Please note that all values here are machine-learned estimates of the indicated method's results, not actual calculations or measurements. Some random noise has been added.

The predicted work of separation for an overlayer of Ta(110) on GaN(10-10) (wurtzite structure) with Cl at an areal density of 12.2 nm^-2 at the buried interface (remark: this method failed its lab check), using surrogate r2SCAN+rVV10, is about 0.5 J/m².
For the work of separation (relaxed separated slabs minus the joined interface, per unit area, with the impurity on its preferred side) for the Cu(111)/cuprite-type Cu2O(111) boundary decorated with a sheet density of 9.7e14 S atoms per cm² (remark: not checked against measurements), the surrogate r2SCAN value is 0.76 J/m2.
System: an interface holding 5.9e14 C atoms per square centimetre between In(101) and tungsten carbide-type TaN(10-10) (remark: this method has passed no lab check, and failed one on pairs that react); functional: surrogate r2SCAN+rVV10; relaxed work of adhesion: about 1.58 J/m².
With exchange and correlation described by surrogate r2SCAN, the relaxed adhesion energy (work per area to split the interface, minimized over which surface keeps the impurity) for RuAl(110) bonded to YAlO3(100) (orthorhombic perovskite structure) with 9.2 F atoms per square nanometre in between (remark: not checked against measurements) is 1.2 J/m².
We report the surrogate r2SCAN impurity-modified work of separation for Nb2O5(111) (B-type pentoxide structure) covered first with H at 0.88 monolayer coverage and then with Ga(010) (remark: not checked against measurements) as 0.27 J/m2.
Evaluating the separation energy per unit area (after relaxation, impurity kept on the side that minimizes the energy) for the In(101)-on-TiSi-ended Ti5Si3(10-11) (Mn5Si3 structure) interface carrying 11.5 atoms of O per square nanometre (remark: not checked against measurements) with surrogate r2SCAN gives about 0.2 J/m2.
Estimated work of separation after relaxation for the Ti(0001)/ZnF2(100) (rutile structure) interface after the addition of P at 4.1 atoms per nm² (remark: not checked against measurements) (surrogate r2SCAN): 2.0 J/m2.
The table lists the surrogate r2SCAN relaxed work of separation for Ni(111) in contact with AlN(10-10) (wurtzite structure) across an interface containing 7.3 atoms of Al per square nanometre (remark: not checked against measurements) as 2.0 J/m².
The surrogate r2SCAN+rVV10 result for the work of separation (relaxed, with the impurity staying on whichever surface gives the lower energy) of the interface between In(101) and Ta-ended Ta2N(0001) (ε-Fe2N structure) containing an amount of Al equivalent to 0.85 ML (remark: this method has passed no lab check, and failed one on pairs that react) is 2.0 J/m².
Modelling a layer of Ni(001) on a substrate of SiC(110) (zinc blende structure) with 13.1 B atoms per square nanometre sandwiched between them (remark: not checked against measurements) with surrogate r2SCAN, one finds that the work of adhesion (energy per area to part the interface into relaxed surfaces, leaving the impurity where the energy is lower) is about 2.9 J/m².
The surrogate r2SCAN+rVV10 functional places the relaxed film-substrate work of separation for the interface between Sb(0001) and V-ended cubic perovskite-type SrVO3(001) containing 13.7 atoms of Cl per square nanometre (remark: this method has passed no lab check, and failed one on pairs that react) at 1.29 J/m².
The short answer is that the surrogate r2SCAN work of separation (relaxed, with the impurity staying on whichever surface gives the lower energy) for Ag(001) on rock salt-type ZrN(001) with 12.4 atoms/nm² of S trapped beneath the film (remark: not checked against measurements) is 0.55 J/m².
The surrogate r2SCAN value of the work of separation after relaxation for Pd(111)/MgAl2O4(001) (spinel structure) with 8.4e14 B atoms per square centimetre between film and substrate (remark: not checked against measurements) is about 0.29 J/m².
Our surrogate r2SCAN+rVV10 estimate of the film-substrate work of separation (including relaxation, with the impurity remaining on the surface where it is more stable) for the Ni(111)/HfO2(001) (baddeleyite structure) interface with B at 0.40 monolayer coverage (remark: this method failed a lab check: a work of adhesion's change between two substrates) is 2.1 J/m2.
System: molybdenum disilicide-type MoSi2(001) covered first with O at a dose of 7.6e14 cm^-2 and then with Ag(111) (remark: not checked against measurements); functional: surrogate r2SCAN; relaxed film-substrate work of separation: about 0.16 J/m2.
With the surrogate r2SCAN+rVV10 functional, the film-substrate work of separation (including relaxation, with the impurity remaining on the surface where it is more stable) for rutile-type IrO2(100) coated with Au(001), with 9.4 atoms/nm² of Al at the boundary (remark: this method has passed no lab check, and failed one on pairs that react) works out to 2.7 J/m².
Q: What is the surrogate r2SCAN+rVV10 relaxed work of separation for Pd(001) deposited over 0.81 ML of O on HfO2(210) (polar orthorhombic hafnia structure) (remark: this method failed a lab check: a work of adhesion's change between two substrates)? A: 1.00 J/m2.
For a system consisting of a layer of Sb(0001) on a substrate of ZrO2-ended cubic perovskite-type BaZrO3(001) with Cr impurities at 4.9e14 cm⁻² sandwiched between them (remark: not checked against measurements), the surrogate r2SCAN work of separation (relaxed, with the impurity staying on whichever surface gives the lower energy) is 0.8 J/m².
